Estimates, from a fitted model

ML-estimated bulk modulus K [GPa]:
Ru4Sn: 247
Nd3AlS6: 74
Y0.43C0.57H1.88: 48.8
Co2ZnS3: 78
LuHO2: 106
Cs3LiNbF9: 20.9
SrSiS3: 38.5
Al2SnSe5: 28.0
Sc2Fe3As5: 109
Be0.2Zn0.8O: 153
Dy2Ge4Cl4O9: 55
EuAuGa3: 72
OsC: 369
Ba2SrGe2O7: 76
Fd-3m PdCr2O4: 176
Cr7N3: 262